Learned estimates of DFT results for materials that may not exist (not calculations)

ML-r2SCAN gives SrZr2Sb2 [I4/mmm] (remark: probably metallic, and in good metals electrons carry most of the heat) an amorphous limit of the lattice thermal conductivity of 0.484 W/(m·K).

ML-r2SCAN predicts that Ba2Li4Ge3Sc [P-4m2] (remark: probably metallic, and in good metals electrons carry most of the heat) has an amorphous limit of the lattice thermal conductivity of 0.625 W/(m·K).

ML-r2SCAN gives Ca2HfCoAg2 [Cmcm] (remark: probably metallic, and in good metals electrons carry most of the heat) an amorphous limit of the lattice thermal conductivity of 0.530 W/(m·K).

ML-r2SCAN predicts that V2Ni9Rh [P4/mmm] (remark: probably metallic, and in good metals electrons carry most of the heat) has an amorphous limit of the lattice thermal conductivity of 1.47 W/(m·K).

ML-r2SCAN+rVV10 gives Ba4Sr8Ga3P12 [Pnnm] an amorphous limit of the lattice thermal conductivity of 0.632 W/(m·K).

ML-r2SCAN predicts that ScZr5N6 [C2/m] (remark: probably metallic, and in good metals electrons carry most of the heat) has an amorphous limit of the lattice thermal conductivity of 1.95 W/(m·K).

ML-r2SCAN predicts that Ti5Mn4Cu [P4/mmm] (remark: probably metallic, and in good metals electrons carry most of the heat) has an amorphous limit of the lattice thermal conductivity of 1.06 W/(m·K).

ML-r2SCAN gives Ag2Ir2N7 [Fd-3m] (remark: probably metallic, and in good metals electrons carry most of the heat) an amorphous limit of the lattice thermal conductivity of 1.39 W/(m·K).

ML-r2SCAN gives Al9Fe22Co8 [R-3m] (remark: probably metallic, and in good metals electrons carry most of the heat) an amorphous limit of the lattice thermal conductivity of 1.42 W/(m·K).

ML-r2SCAN gives YSc3Ga8 [P3m1] (remark: probably metallic, and in good metals electrons carry most of the heat) an amorphous limit of the lattice thermal conductivity of 0.94 W/(m·K).

ML-r2SCAN predicts that Pd3RuAl4 [P4/mmm] (remark: probably metallic, and in good metals electrons carry most of the heat) has an amorphous limit of the lattice thermal conductivity of 1.20 W/(m·K).

ML-r2SCAN gives Pr2V6Co2CuO22 [P3m1] an amorphous limit of the lattice thermal conductivity of 1.21 W/(m·K).

ML-r2SCAN+rVV10 gives LaY2ScS6 [R3] an amorphous limit of the lattice thermal conductivity of 0.692 W/(m·K).

ML-r2SCAN+rVV10 predicts that SiTeH20C10Se [P-1] has an amorphous limit of the lattice thermal conductivity of 0.742 W/(m·K).

ML-r2SCAN gives Ca8Ga2Ni [C2/m] (remark: probably metallic, and in good metals electrons carry most of the heat) an amorphous limit of the lattice thermal conductivity of 0.511 W/(m·K).

ML-r2SCAN gives Sn3Rh4Ga [P4/mmm] (remark: probably metallic, and in good metals electrons carry most of the heat) an amorphous limit of the lattice thermal conductivity of 0.781 W/(m·K).